formula; symmetry; system; theory; remark; (+1/0) charge transition level above the VBM [eV]
Y6WO12; R-3; interstitial H; ML-DD-RSH-CAM; further charges may be stable; 4.31
orthorhombic RbPrZnSe3; Cmcm, no. 63; F replacing Se; ML-DFT-HSE06; "further charges may be stable; 4f levels left out"; 2.30
monoclinic C16H6O8Pb2; C2/m, no. 12; F replacing O; ML-DD-RSH-CAM; further charges may be stable; 2.97
trigonal MnO2; P-3m1, no. 164; N replacing O; ML-r2SCAN+rVV10 with HSE06 band edges; further charges may be stable; 0.76
orthorhombic Ga4SnO7; Pmn21, no. 31; Al replacing Sn; ML-DFT-HSE06; further charges may be stable; 2.94
tetragonal AlF3; P4/nmm, no. 129; Cl replacing F; ML-r2SCAN with HSE06 band edges; further charges may be stable; 2.07
monoclinic MnCr2Se4; C2/m, no. 12; N replacing Se; ML-DD-RSH-CAM; further charges may be stable; 0.01
triclinic Ca2TiSnSi2O10; P-1, no. 2; interstitial Zr atom; ML-r2SCAN with HSE06 band edges; further charges may be stable; 4.35
monoclinic Ag2CdSnSeS3; Cm, no. 8; Sr replacing Ag; ML-DFT-HSE06; further charges may be stable; 1.10
cubic diamond (C); -; substitutional N; ML-DFT-r2SCAN; further charges may be stable; 3.23
monoclinic SrTaF7; P21/m, no. 11; Fe replacing F; ML-r2SCAN with HSE06 band edges; further charges may be stable; 5.26
monoclinic InAl2P3; Cc, no. 9; P vacancy; ML-DD-RSH-CAM; further charges may be stable; 1.57